{"compound": "RaAg2SnS4", "space_group": "Ama2", "system": "(100) surface", "method": "ML-DFT-r2SCAN", "surface energy per unit area [J m-2]": 0.39}